crystal  space group  case  theory  remark  result
orthorhombic CrRh5Ga4  Pmmm  -  ML-r²SCAN  -  plasma frequency 2.70 eV
Y3Lu2Ge5  Pbcm  (110) surface  ML-r²SCAN  -  work function 3.63 eV
bilayer VCl2  -  -  ML-r2SCAN+rVV10  this method failed a lab check  work of separation 0.203 J/m²
orthorhombic MgCl2  Pnma  (100) facet, from the bulk band edges  ML-r2SCAN+rVV10  -  ionization energy 8.74 eV